Approximate values from a learned model for real and hypothetical materials (not calculations):

Formula & Theory & Valence offset (film less substrate) [eV] \\
\hline
Fmmm Rb2P3(111) on P63/mmc BaAgSb(10-10) & ML-r2SCAN+rVV10 with HSE06 band edges & -0.82 \\